Ca(111) on In2O3(01−12) (corundum structure) | ML-r²SCAN+rVV10 (remark: this method failed a lab check) | work of separation: 2.97 J/m2
Ni4CdO5(150) in Cmc21, #36 | an ML model of the study of adsorption in HSE06+D4 (starting from r²SCAN's structures) | O* adsorption energy ΔE_ads (hybrid DFT, HSE06+D4): 2.51 eV
PuOI in P4/nmm, #129 | ML-r²SCAN and PBEsol+U | static dielectric constant: 15.4
NaInSe2 (10-14)/calcium molybdate (101) interface | ML-r²SCAN+rVV10 (remark: this method failed a lab check) | work of separation: 0.58 J/m2
monolayer GaSe on Y(0001) | ML-r²SCAN+rVV10 | ideal work of separation (unrelaxed): 4.73 J/m2
nickel antimonide (10-10)/boron phosphide (110) interface | ML-r²SCAN+rVV10 (remark: this method failed a lab check) | work of separation: 1.33 J/m2
Rb3AgS2(10-11) in R-3c, #167, from the bulk band edges | ML-r²SCAN+rVV10 | VBM depth below vacuum: 3.15 eV
Mn2SiSe4 in Cmm2, neutral Si vacancy, Si-rich | ML-r²SCAN+U | defect formation energy: 2.64 eV
TiCu5Si2O8 in Cc, #9 | ML-r²SCAN+U | bulk modulus K: 77 GPa
Mg4HgCd2ZnSb16 in I222 | ML-r²SCAN+rVV10 | modulus of rigidity (G): 14.6 GPa
amorphous In43Te40Se17 | ML-r²SCAN+rVV10 (remark: a learned potential made the glass) | mass density (ρ): 5.67 g/cm^3
CeThO4(010) in C2/c, #15 | an ML model of the study of adsorption in HSE06+D4 (starting from r²SCAN's structures) | energy of adsorption of H2O from the D4-corrected HSE06 hybrid functional: -0.80 eV
ZnInS2Cl in P-4, #81, Tm_{Zn} center | an ML model of the study of a defect (r²SCAN, against HSE06's band edges, with one trapped carrier's self-interaction removed) (remark: further charges may be stable) | E_f(defect) at E_F = (E_V + E_C)/2 for the most favorable chemical potentials: 0.84 eV
Ca2VCl6 in P21/c | ML-r2SCAN meta-GGA | bulk modulus K: 27.3 GPa
CsNa14Hg3Bi5 in Immm, #71 | ML-r2SCAN meta-GGA | ion-clamped dielectric constant (r²SCAN): 12.1
Si1−xGex (x = 0.09375)–ZnxMg1−xTe (x = 0.3125) heterointerface on a (001) GaSb substrate | ML-HSE06+SOC (remark: this method failed a lab check) | barrier height for holes going from Si0.90625Ge0.09375 to Zn0.3125Mg0.6875Te: 0.74 eV
tantalum (100)–1L palladium diselenide interface | ML-r²SCAN+rVV10 | ideal work of separation (unrelaxed): 6.41 J/m2
β-(AlxIn1−x)2O3 (x = 0.75)–β-AlInxGa1−xO3 (x = 0.25) heterointerface on a (010) β-Ga2S3 substrate | an ML model of a dielectric-dependent hybrid+SOC (remark: this method failed a lab check) | barrier height for holes going from β-Al1.5In0.5O3 to β-AlIn0.25Ga0.75O3: -0.10 eV
Lu2Ge2O7 in Fd-3m, #227, at T = 300 K | ML-r2SCAN meta-GGA | monoisotopic lattice thermal conductivity: 4.8 W m-1 K-1
CaAg2 in Imma | ML-r2SCAN meta-GGA | room-temperature resistivity: 7.6 μΩ-cm
La21Pa2Co3Cl46 in C2/m, (10-1) surface | ML-r²SCAN+rVV10 | VBM depth below vacuum: 3.58 eV
Fm-3m Th(110) on P63mc AlN(10-10) | ML-r²SCAN+rVV10 with HSE06 band edges (remark: this method failed a lab check) | Φ_Bn: 2.35 eV
LaCe3SmYN6 in R3m, #160, V_{N} migration, path: the easiest | ML-r²SCAN on a learned potential's paths | E_mig: 2.08 eV
ruthenium (10-10)–1L gallium telluride interface | ML-r²SCAN+rVV10 with HSE06 band edges (remark: this method failed a lab check) | Φ_Bn: 0.83 eV
amorphous Ta96Ge3Zr1 oxide | ML-r²SCAN+rVV10 (remark: a learned potential made the glass) | E: 92 GPa
La8RuRh5 in I-4 | ML-r2SCAN meta-GGA | ω_p: 2.17 eV
AlAs1−xPx (x = 0.6875)–InxGa1−xAs (x = 0.1875) heterointerface on a (110) GaAs substrate | ML-HSE06+SOC (remark: this method failed a lab check) | barrier height for holes going from AlAs0.3125P0.6875 to In0.1875Ga0.8125As: -0.90 eV
Ge1−xSnx (x = 0.125)–InxGa1−xAs (x = 0.0625) heterointerface on a (001) GaAs substrate | ML-HSE06+SOC (remark: this method failed a lab check) | barrier height for holes going from Ge0.875Sn0.125 to In0.0625Ga0.9375As: 0.80 eV
ScTaO4 in Cmmm, neutral O vacancy, O-rich | ML-r2SCAN meta-GGA | defect formation energy: 6.72 eV
NaTa0.25Nb0.75O3/KNbO3 on PrScO3(001) | an ML model of a dielectric-dependent hybrid+SOC (remark: this method failed a lab check) | barrier height for holes going from NaTa0.25Nb0.75O3 to KNbO3: -0.01 eV
Rb2AuBr5 in I4mm, #107, V_{Br}^0 center, Br-rich limit | ML-r²SCAN+rVV10 | defect formation energy: 0.78 eV
NaGeO(PO4) in C2/c, (21-1) surface, from the bulk band edges | ML-r2SCAN meta-GGA | VBM depth below vacuum: 7.97 eV